Estimates from a network trained on simulations for possibly hypothetical materials (not first-principles results)

* LaGdO3 (lanthanum gadolinium oxide) (Pnma, orthorhombic), O vacancy hopping, ion charge: -2, path: the easiest: ML-r2SCAN on a learned potential's paths migration barrier 0.39 eV